Machine-learning estimates, not calculations

## β-Ga$_{2}$O$_{3}$ (space group #12), C$_{Ga}$–Ge$_{Ga}$
ML-HSE06 results
binding energy (positive if they attract) (C_Ga(+2) + Ge_Ga(+1) → C_Ga–Ge_Ga(+3)): -0.38 eV

## alpha-Al$_{2}$O$_{3}$, Se$_{O}$–Cu$_{i}$
estimated HSE06 results
binding energy (positive if they attract) (Se_O(+2) + Cu_i(+2) → Se_O–Cu_i(+4)): -0.94 eV

## zinc-blende ZnSe (space group #216), Ni$_{Zn}$–V$_{Zn}$
ML-HSE06 results
binding energy (positive if they attract) (between neutral defects): 0.33 eV

## tetragonal SrTiO3 (space group I4/mcm), P on O's site next to Y on Sr's site
surrogate HSE06 results
binding energy (positive if they attract) (between neutral defects): 1.58 eV

## rutile SnO$_{2}$, Ca$_{Sn}$–Zn$_{Sn}$
ML-predicted HSE06 results
binding energy (positive if they attract) (Fermi level at the valence band's top): 1 eV

## HfSiO4 (space group I41/amd), Ti on Si's site next to Zr on Si's site
ML-estimated HSE06 results
binding energy (positive if they attract) (Ti_Si(-1) + Zr_Si(0) → Ti_Si–Zr_Si(-1)): 0.13 eV

## ZrSiO$_{4}$ (space group #141), Fe$_{Si}$–N$_{i}$
ML-HSE06 results
binding energy (positive if they attract) (Fe_Si(-1) + N_i(-1) → Fe_Si–N_i(-2)): 0.02 eV

## alpha-quartz SiO$_{2}$, Ag$_{Si}$–H$_{i}$
ML-HSE06 results
binding energy (positive if they attract) (Fermi level at the conduction band's bottom): -1.21 eV

## zinc-blende GaSb (space group #216), C$_{Sb}$–Sn$_{Ga}$
ML-estimated HSE06 results
binding energy (positive if they attract) (Fermi level at mid-gap): 0.34 eV

## MgO (space group Fm-3m), Be on Mg's site next to a vacancy of Mg
surrogate HSE06 results
binding energy (positive if they attract) (between neutral defects): 0.95 eV

## wurtzite AlN (space group #186), V$_{N}$–Na$_{i}$
ML-estimated HSE06 results
binding energy (positive if they attract) (between neutral defects): 2.86 eV

## wurtzite ZnO (space group P63mc), F on O's site next to Ge on Zn's site
surrogate HSE06 results
binding energy (positive if they attract) (Fermi level at mid-gap): -1.32 eV

## cubic Y2O3 (space group Ia-3), O on Y's site next to interstitial Cl
ML-predicted HSE06 results
binding energy (positive if they attract) (O_Y(0) + Cl_i(-1) → O_Y–Cl_i(-1)): 1.66 eV

## m-ZrO$_{2}$, F$_{i}$–Na$_{i}$
ML-estimated HSE06 results
binding energy (positive if they attract) (between neutral defects): 4.45 eV

## 2H-WSe$_{2}$, Hf$_{W}$–In$_{W}$
ML-HSE06 results
binding energy (positive if they attract) (Hf_W(0) + In_W(0) → Hf_W–In_W(0)): 0.31 eV

## cubic BAs, H$_{i}$–N$_{i}$
ML-predicted HSE06 results
binding energy (positive if they attract) (between neutral defects): 2.38 eV

## alpha-GaN, P$_{N}$–Ni$_{i}$
estimated HSE06 results
binding energy (positive if they attract) (between neutral defects): 0.26 eV

## molybdenite (MoS$_{2}$) (space group #194), W$_{Mo}$–Cu$_{i}$
ML-predicted HSE06 results
binding energy (positive if they attract) (between neutral defects): 0 eV

## monoclinic HfO$_{2}$ (space group #14), Lu$_{Hf}$–Te$_{O}$
ML-predicted HSE06 results
binding energy (positive if they attract) (Fermi level at the conduction band's bottom): 0.14 eV

## rhombohedral AlLaO$_{3}$ (space group #167), Re$_{Al}$–W$_{La}$
ML-HSE06 results
binding energy (positive if they attract) (Fermi level at mid-gap): 0.01 eV

## zinc-blende GaAs (space group F-43m), Y on Ga's site next to interstitial Li
ML-HSE06 results
binding energy (positive if they attract) (Fermi level at the conduction band's bottom): 0.1 eV

## cubic GaP, H$_{i}$–K$_{i}$
ML-predicted HSE06 results
binding energy (positive if they attract) (H_i(-1) + K_i(+1) → H_i–K_i(0)): 0.82 eV

## C (space group Fd-3m), Se on C's site next to interstitial Li
surrogate HSE06 results
binding energy (positive if they attract) (Fermi level at mid-gap): 0.84 eV

## 4H-SiC, Sc$_{C}$–C$_{i}$
ML-HSE06 results
binding energy (positive if they attract) (between neutral defects): 2.16 eV

## ZrHfO$_{4}$ (space group #7), Ga$_{Hf}$–F$_{i}$, an ordered alloy
ML-estimated HSE06 results
binding energy (positive if they attract) (Ga_Hf(0) + F_i(0) → Ga_Hf–F_i(0)): 1.23 eV

## sinoite (Si$_{2}$N$_{2}$O), O$_{N}$–Cl$_{i}$
estimated HSE06 results
binding energy (positive if they attract) (Fermi level at the valence band's top): -0.5 eV

## hexagonal La$_{2}$O$_{3}$, Ga atom occupying a La lattice site adjacent to an interstitial vanadium atom
ML-predicted HSE06 results
binding energy (positive if they attract) (Ga_La(0) + vanadium_i(+5) → Ga_La–vanadium_i(+5)): 1.2 eV

## anatase TiO2 (space group I41/amd), K on Ti's site next to Nb on Ti's site
ML-estimated HSE06 results
binding energy (positive if they attract) (K_Ti(+1) + Nb_Ti(+1) → K_Ti–Nb_Ti(+2)): 0.02 eV

## β-Si$_{3}$N$_{4}$, Ge$_{Si}$–In$_{Si}$
ML-estimated HSE06 results
binding energy (positive if they attract) (Fermi level at the valence band's top): -0.04 eV

## Cu$_{2}$O (space group #224), Sc$_{Cu}$–Sn$_{Cu}$
ML-HSE06 results
binding energy (positive if they attract) (Sc_Cu(+2) + Sn_Cu(+1) → Sc_Cu–Sn_Cu(+3)): -0.86 eV

## InGaZnO4 (space group P2/m), Hf on Zn's site next to Si on Zn's site, an ordered alloy
ML-predicted HSE06 results
binding energy (positive if they attract) (between neutral defects): -0.72 eV

## Ge-I, Al$_{Ge}$–Fe$_{i}$
ML-estimated HSE06 results
binding energy (positive if they attract) (Fermi level at the conduction band's bottom): 0.28 eV